# Surrogate-model predictions

1. monoclinic Sc2Ir2Sn (space group C2/c): ML-r2SCAN 700–1350 nm absorption cross section per volume of a sphere in water in the small-particle limit 5.82 μm²/μm³